hexagonal MoTe2(0001)/tetragonal WSi2(110) interface | ML-r2SCAN+rVV10 (remark: this method failed a lab check) | separation work: 0.92 J/m^2
KTlRe2O8 [P21, #4] | ML-r²SCAN | predicted bandgap energy: 3.95 eV
HgSrO2 [C2/m], (100) surface | ML-r²SCAN | E_surf: 0.39 J/m^2
In0.6875Al0.0625Ga0.25P/Al0.625Ga0.375As0.8125P0.1875 on GaAs(001) | ML-HSE06+SOC (remark: this method failed a lab check) | valence band discontinuity ΔEv (positive if higher in In0.6875Al0.0625Ga0.25P): -0.04 eV
Y4MnIn [C2/m, #12] | ML-r²SCAN | bulk resistivity at room temperature: 115 micro-ohm cm
Li4BaN2 [I41/amd, #141] | ML-r²SCAN | electron band mass: 0.35 m₀
Cu3VS4 [P-43m, #215], silicon on the vanadium site | ML-HSE (remark: further charges may be stable) | acceptor ionization energy (0/1-): 0.43 eV
amorphous Ge34P5Se61 | ML-r2SCAN with HSE06's shift (remark: a learned potential made the glass; this method failed a lab check) | predicted Tauc optical gap: 1.40 eV
cubic PbSe(111)/cubic Si(100) heterojunction, fit 3 | ML-r2SCAN+rVV10 with HSE06 band edges | valence band discontinuity ΔEv (positive if higher in PbSe): 0.16 eV
HfRhGe [F-43m] | ML-r²SCAN | shear modulus μ: 32.8 GPa
SrPdBi [Pnma, #62], migration of the bismuth interstitial, path: the easiest | ML-r2SCAN on a learned potential's paths | migration barrier: 0.36 eV
HoSc3InBiS9 [Cc, #9], at 300 K | ML-r2SCAN+rVV10 | isotope-pure lattice thermal conductivity (LTC): 1.35 W/m·K